Surrogate-model predictions

formula, theory, remark, result
P-3m1 CaMg2As2(10-11) on P63mc BeO(10-10), ML-predicted r2SCAN+rVV10, -, ideal work of separation (W_sep) 0.67 J/m^2
Pnma PtGe(001) on Pm-3m ScAl3(100), ML-predicted r2SCAN+rVV10, -, ideal work of separation (W_sep) 2.43 J/m^2
Hf2N2S(01-11) (P-3m1) grown on Ge2As2Te5(0001) (P-3m1), ML-predicted r2SCAN+rVV10, -, ideal work of separation (W_sep) 0.33 J/m^2
Ta2Ni(101) (I4/mcm) grown on Ti2AlN(0001) (P63/mmc), ML-predicted r2SCAN+rVV10, -, ideal work of separation (W_sep) 4.66 J/m^2
LaRh(010) (Cmcm) grown on rhenium(10-10) (P63/mmc), ML-predicted r2SCAN+rVV10, -, ideal work of separation (W_sep) 2.93 J/m^2
BaNb7O9(001) (P4/mmm) grown on Zr3Te(100) (I-4), ML-predicted r2SCAN+rVV10, -, ideal work of separation (W_sep) 2.06 J/m^2
tin monosulfide (100) (Pnma) grown on La3TaO7(110) (Cmcm), ML-predicted r2SCAN+rVV10, -, ideal work of separation (W_sep) 0.8 J/m^2
Pm-3m ScAl3(100) on I4/mcm V5Si3(100), ML-predicted r2SCAN+rVV10, -, ideal work of separation (W_sep) 3.57 J/m^2
platinum silicide (100) (Pnma) grown on niobium carbide (100) (Fm-3m), ML-predicted r2SCAN+rVV10, -, ideal work of separation (W_sep) 2.38 J/m^2
Sr3As4(110) (Fdd2) grown on zinc sulfide (100) (F-43m), ML-predicted r2SCAN+rVV10, -, ideal work of separation (W_sep) 0.76 J/m^2
I4/mcm Hf2Ge(112) on C2/m Ta2Te3(20-1), ML-predicted r2SCAN+rVV10, -, ideal work of separation (W_sep) 1.38 J/m^2
Cmm2 V2MoO8(010) on R-3m CaCN2(01-12), ML-predicted r2SCAN+rVV10, -, ideal work of separation (W_sep) 1.14 J/m^2
TbHg(111) (Pm-3m) grown on molybdenum monoboride (001) (I41/amd), ML-predicted r2SCAN+rVV10, -, ideal work of separation (W_sep) 3.03 J/m^2
tantalum diantimonide (20-1) (C2/m) grown on BaPd(010) (Cmcm), ML-predicted r2SCAN+rVV10, -, ideal work of separation (W_sep) 1.31 J/m^2
boron(10-11) (R-3m) grown on indium arsenide (110) (F-43m), ML-predicted r2SCAN+rVV10, -, ideal work of separation (W_sep) 1.76 J/m^2
antimony(0001) (R-3m) grown on SrTl(111) (Pm-3m), ML-predicted r2SCAN+rVV10, -, ideal work of separation (W_sep) 0.81 J/m^2
chromium tribromide (0001) (R-3) grown on potassium antimonide (0001) (P63/mmc), ML-predicted r2SCAN+rVV10, -, ideal work of separation (W_sep) 0.38 J/m^2
niobium(110) (Im-3m) grown on gallium antimonide (100) (F-43m), ML-predicted r2SCAN+rVV10, this method failed a lab check: work of separation, ideal work of separation (W_sep) 2.55 J/m^2
P4/mmm CoPt(101) on Pbam Ru5Si3(010), ML-predicted r2SCAN+rVV10, -, ideal work of separation (W_sep) 3.78 J/m^2
BaNb4O6(001) (P4/mmm) grown on zirconium nitride (100) (Fm-3m), ML-predicted r2SCAN+rVV10, -, ideal work of separation (W_sep) 1.44 J/m^2
CuZn(110) on lead tungstate (001), ML-predicted r2SCAN+rVV10, this method failed a lab check: a work of adhesion's change between two substrates, separation work 0.53 J/m^2
Pm-3m BaNbO3(110) on P213 ZrOS(110), ML-predicted r2SCAN+rVV10, this method failed a lab check: work of separation, ideal work of separation (W_sep) 1.84 J/m^2
zirconium(0001) on N-ended tungsten carbide-type tantalum nitride (10−12), ML-predicted r2SCAN+rVV10, "this method has passed no lab check, and failed one on pairs that react", separation work 4.4 J/m^2
calcium sulfide (100) (Fm-3m) grown on Pb2OClF(010) (Cmme), ML-predicted r2SCAN+rVV10, -, ideal work of separation (W_sep) 0.44 J/m^2